Neural-network predictions for real and hypothetical materials (not first-principles results):

Ta6TiV3Ir (No. 81) was studied in ML-DFT (r2SCAN), where its elastic constant C33 equals 303 GPa. Within ML-DFT (r2SCAN), Sr2CoCuN (No. 123) is found to have a magnetic ordering temperature in the mean-field approximation of 1094 K.